Machine-learning estimates for possibly hypothetical materials (not simulated directly):

Q: What does ML-r2SCAN+rVV10 give for CsK3H4 in Pc?
A: The hole effective mass m_h* is 2.39 m_0.

Task: estimate the ML-r2SCAN+rVV10 result for Pm-3m ThTe(100) on I-42m Cu2CdGeSe4(001) (remark: this method failed a lab check).
Answer: W_sep 3.20 J m-2